Surrogate-model predictions

According to surrogate HSE06, an Al-for-Hf substitution complexed with Cu in an interstitial position in monoclinic HfO2 has a binding energy (positive if they attract) (Al_Hf(-1) + Cu_i(-1) → Al_Hf–Cu_i(-2)) of 0.47 eV. At the ML-predicted HSE06 level, a C-for-O substitution complexed with an Y-for-Ge substitution in alpha-quartz GeO2 shows a binding energy (positive if they attract) (between neutral defects) of 2.06 eV. According to surrogate HSE06, a Be-for-Ga substitution complexed with a Re-for-Ga substitution in wurtzite GaN in No. 186 has a binding energy (positive if they attract) (between neutral defects) of 2.75 eV. According to ML-estimated HSE06, a Hf-for-Si substitution complexed with a P-for-O substitution in quartz (SiO2) in No. 154 has a binding energy (positive if they attract) (Hf_Si(0) + P_O(+1) → Hf_Si–P_O(+1)) of 0.55 eV. At the ML-predicted HSE06 level, a Cd-for-In substitution complexed with O in an interstitial position in zinc-blende InP in No. 216 shows a binding energy (positive if they attract) (Cd_In(-1) + O_i(0) → Cd_In–O_i(-1)) of 0.01 eV. At the ML-estimated r2SCAN level, Te migration by the interstitial mechanism in HfZrO4 in Pc (ordered ferroelectric, charge +4) shows a migration barrier of 2.27 eV. According to ML-estimated HSE06, a Se-for-O substitution complexed with Cr in an interstitial position in theta-Al2O3 has a binding energy (positive if they attract) (Se_O(0) + Cr_i(+1) → Se_O–Cr_i(+1)) of 0.27 eV. At the ML-predicted r2SCAN level, Al diffusing interstitially in tetragonal SrTiO3 (singly positive) shows a migration barrier of 1.17 eV. At the ML-HSE06 level, an In-for-Ti substitution complexed with H in an interstitial position in rutile TiO2 in No. 136 shows a binding energy (positive if they attract) (Fermi level at mid-gap) of 0.07 eV. At the ML-predicted HSE06 level, a Ca-for-La substitution complexed with a Cl-for-O substitution in rhombohedral LaAlO3 in No. 167 shows a binding energy (positive if they attract) (Ca_La(-1) + Cl_O(+1) → Ca_La–Cl_O(0)) of 0.49 eV. At the estimated HSE06 level, a Zr-for-Ca substitution complexed with a Ca vacancy in CaF2 in No. 225 (remark: shallow levels aren't counted) shows a transition level below conduction band (-1/-2) of 0.97 eV. At the ML-estimated HSE06 level, a Se-for-O substitution complexed with H in an interstitial position in hexagonal La2O3 in No. 164 (remark: shallow levels aren't counted) shows a transition level above valence band (+3/+1) of 1.52 eV. According to ML-predicted HSE06, a Be-for-Si substitution complexed with K in an interstitial position in 4H-SiC in No. 186 has a binding energy (positive if they attract) (Fermi level at the valence band's top) of 0.83 eV. At the estimated HSE06 level, a F-for-O substitution complexed with an Y-for-Ga substitution in monoclinic Ga2O3 shows a binding energy (positive if they attract) (F_O(+1) + Y_Ga(0) → F_O–Y_Ga(+1)) of 0.16 eV. At the surrogate HSE06 level, a Ba-for-Zr substitution complexed with a Mg-for-Zr substitution in monoclinic ZrO2 shows a binding energy (positive if they attract) (Ba_Zr(0) + Mg_Zr(0) → Ba_Zr–Mg_Zr(0)) of 1.62 eV. At the ML-estimated HSE06 level, a F-for-As substitution complexed with a Zr-for-Ga substitution in zinc-blende GaAs in No. 216 (remark: shallow levels aren't counted) shows a transition level above valence band (+3/+1) of 0.26 eV. At the ML-predicted HSE06 level, Si on Zn's site next to a vacancy of In in InGaZnO4 in P2/m (an ordered alloy) (remark: shallow levels aren't counted) shows a transition level below conduction band (0/-1) of 1.9 eV. According to estimated HSE06, a Si-for-Be substitution complexed with a Be vacancy in wurtzite BeO in No. 186 has a binding energy (positive if they attract) (between neutral defects) of 11.48 eV. According to estimated HSE06, a Si-for-N substitution complexed with a native N interstitial in wurtzite AlN (remark: shallow levels aren't counted) has a transition level above valence band (-1/-2) of 3.77 eV. At the ML-estimated HSE06 level, an In-for-Y substitution complexed with C in an interstitial position in cubic Y2O3 shows a binding energy (positive if they attract) (In_Y(0) + C_i(+2) → In_Y–C_i(+2)) of 0.77 eV. At the ML-HSE06 level, a Fe-for-Zr substitution complexed with a native Si interstitial in zircon (ZrSiO4) (remark: shallow levels aren't counted) shows a transition level above valence band (+2/0) of 3.99 eV. According to ML-predicted HSE06, an As vacancy complexed with Ni in an interstitial position in cubic BAs (remark: shallow levels aren't counted) has a transition level below conduction band (+1/0) of 1.29 eV. At the estimated HSE06 level, a substitutional Al impurity complexed with Cr in an interstitial position in Ge-I shows a binding energy (positive if they attract) (Al_Ge(-1) + Cr_i(+2) → Al_Ge–Cr_i(+1)) of 0.88 eV. At the surrogate r2SCAN level, Sb diffusing interstitially in zircon-type HfSiO4 (net charge +5) shows a migration barrier of 1.89 eV. According to ML-HSE06, a substitutional Ag impurity complexed with a substitutional Se impurity in diamond cubic Si (remark: shallow levels aren't counted) has a transition level above valence band (0/-1) of 0.96 eV. At the surrogate HSE06 level, a Be-for-In substitution complexed with a F-for-O substitution in bixbyite In2O3 in No. 206 (remark: shallow levels aren't counted) shows a transition level above valence band (+1/0) of 0.75 eV. At the surrogate HSE06 level, S diffusing interstitially in zinc-blende ZnSe (doubly positive) shows a migration barrier of 1.09 eV. At the ML-predicted r2SCAN level, Sc migration by the vacancy mechanism in CoSi2 in Fm-3m (fluorite-type, on Si's site, paired with a vacancy of Si) shows a migration barrier of 2 eV. According to ML-HSE06, Li on Mg's site next to S on O's site in MgO in Fm-3m has a binding energy (positive if they attract) (Fermi level at the conduction band's bottom) of 0.37 eV. At the ML-predicted HSE06 level, an Ag-for-Zn substitution complexed with a Ge-for-Zn substitution in zincite (ZnO) shows a binding energy (positive if they attract) (Ag_Zn(-1) + Ge_Zn(+2) → Ag_Zn–Ge_Zn(+1)) of 1.13 eV. According to ML-HSE06, an Ag-for-Sn substitution complexed with a Nb-for-Sn substitution in rutile SnO2 in No. 136 has a binding energy (positive if they attract) (between neutral defects) of 2.91 eV. At the ML-estimated HSE06 level, an Al-for-Si substitution complexed with a Ga-for-Si substitution in β-Si3N4 in No. 176 (remark: shallow levels aren't counted) shows a transition level above valence band (-1/-2) of 1.53 eV.